Machine-learning estimates, not calculations

surrogate HSE06 predicts that a complex of beryllium in an interstitial position and beryllium in an interstitial position in zinc-blende Si$_{0.5}$Ge$_{0.5}$ (compositionally ordered alloy) has a binding energy (positive if they attract) (between neutral defects) of 0.81 eV.
ML-estimated HSE06 gives a complex of a bromine-for-sulfur substitution and an oxygen-for-sulfur substitution in tungstenite (S$_{2}$W) (P6$_{3}$/mmc) a binding energy (positive if they attract) (between neutral defects) of 0.09 eV.
ML-predicted HSE06 gives a complex of a boron-for-silicon substitution and a zinc-for-silicon substitution in N$_{2}$OSi$_{2}$ (Cmc2$_{1}$) a binding energy (positive if they attract) (B_Si(+1) + Zn_Si(0) → B_Si–Zn_Si(+1)) of 1.05 eV.
ML-estimated HSE06 predicts that a complex of cobalt in an interstitial position and a native phosphorus interstitial in InP (remark: shallow levels aren't counted) has a transition level above valence band (+2/+1) of 0.46 eV.
surrogate HSE06 gives interstitial Cr next to interstitial vanadium (V, which isn't a vacancy) in InGaZnO4 (P2/m) (an ordered alloy) a binding energy (positive if they attract) (Cr_i(0) + vanadium_i(0) → Cr_i–vanadium_i(0)) of 0.98 eV.
estimated HSE06 gives a complex of a magnesium-for-carbon substitution and a nitrogen-for-carbon substitution in 4H-CSi a binding energy (positive if they attract) (Fermi level at mid-gap) of 1.01 eV.
ML-estimated r2SCAN predicts that diffusion of the Mn$_\text{B}$-V$_\text{B}$ complex in zinc-blende AsB (2+ charge state) has a migration barrier of 3.85 eV.
ML-predicted HSE06 gives a complex of a nitrogen-for-fluorine substitution and a phosphorus-for-calcium substitution in fluorite CaF$_{2}$ a binding energy (positive if they attract) (N_F(+1) + P_Ca(+3) → N_F–P_Ca(+4)) of 0.59 eV.
ML-estimated HSE06 gives Sb on Si's site next to Sn on Si's site in beta-Si3N4 (P63/m) a binding energy (positive if they attract) (Fermi level at mid-gap) of -0.07 eV.
surrogate HSE06 predicts that a complex of a magnesium-for-silicon substitution and a titanium-for-silicon substitution in HfO$_{4}$Si (I4$_{1}$/amd) (remark: shallow levels aren't counted) has a transition level above valence band (-2/-3) of 5.65 eV.
ML-estimated HSE06 gives a complex of a zinc-for-silicon substitution and carbon in an interstitial position in low quartz (O$_{2}$Si) a binding energy (positive if they attract) (Zn_Si(0) + C_i(+2) → Zn_Si–C_i(+2)) of 3.45 eV.
ML-estimated HSE06 predicts that a complex of hydrogen in an interstitial position and nickel in an interstitial position in monoclinic HfO$_{2}$ (P2$_{1}$/c) (remark: shallow levels aren't counted) has a transition level below conduction band (-2/-3) of 0.01 eV.
estimated HSE06 gives Hf on Zr's site next to Sn on Zr's site in monoclinic ZrO2 (P21/c) a binding energy (positive if they attract) (Hf_Zr(0) + Sn_Zr(0) → Hf_Zr–Sn_Zr(0)) of 0 eV.
ML-predicted r2SCAN gives S migration by the interstitial mechanism in GeO2 (P3121) (α-quartz, charge -2) a migration barrier of 0.53 eV.
ML-predicted HSE06 gives a complex of a germanium-for-aluminum substitution and a strontium-for-aluminum substitution in AlN a binding energy (positive if they attract) (Ge_Al(+1) + Sr_Al(-1) → Ge_Al–Sr_Al(0)) of 0.62 eV.
ML-HSE06 gives As migration by the interstitial mechanism in LiTaO3 (R3c) (rhombohedral, charge -1) a migration barrier of 0.69 eV.
ML-HSE06 gives a complex of cobalt in an interstitial position and lithium in an interstitial position in AsGa a binding energy (positive if they attract) (between neutral defects) of -0.05 eV.
surrogate HSE06 gives a complex of an indium-for-zinc substitution and a native zinc interstitial in OZn (remark: shallow levels aren't counted) a transition level above valence band (+3/+1) of 2.22 eV.
ML-HSE06 gives In on Ga's site next to Mo on Ga's site in wurtzite GaN (P63mc) (remark: shallow levels aren't counted) a transition level below conduction band (+2/+1) of 1.66 eV.
estimated r2SCAN gives migration of the tantalum interstitial in garnet Al$_{5}$O$_{12}$Y$_{3}$ (5+ charge state) a migration barrier of 2.15 eV.
estimated r2SCAN gives migration of the nitrogen interstitial in hcp Co a migration barrier of 1.19 eV.
ML-predicted HSE06 predicts that a complex of a chlorine-for-sulfur substitution and a phosphorus-for-zinc substitution in zinc-blende SZn (F-43m) has a binding energy (positive if they attract) (Fermi level at mid-gap) of -0.1 eV.
estimated HSE06 predicts that a complex of a copper-for-gallium substitution and an arsenic vacancy in CuAu-I ordered In$_{0.5}$Ga$_{0.5}$As (P-4m2) (compositionally ordered alloy) has a binding energy (positive if they attract) (Cu_Ga(-2) + v_As(+1) → Cu_Ga–v_As(-1)) of 1.07 eV.
ML-HSE06 gives a complex of a fluorine-for-oxygen substitution and a selenium-for-oxygen substitution in bixbyite In$_{2}$O$_{3}$ (Ia-3) a binding energy (positive if they attract) (Fermi level at the conduction band's bottom) of 0.18 eV.